Machine-learning estimates for materials that may not exist (not first-principles results)

According to ML-r²SCAN, the ScGa$_{3}$/ZnSe(110) interface has an interface energy of -0.04 J/m².
According to ML-r²SCAN, the Fe/c-BN(110) interface has an interface energy of 5.07 J/m².
At the ML-r²SCAN level, the Y$_{2}$C/O-terminated diamond(001) interface shows an interface energy of -6.19 J/m².
According to ML-r²SCAN, RhAs on Si(111), with segregated Ti has an interface energy of -0.22 J/m².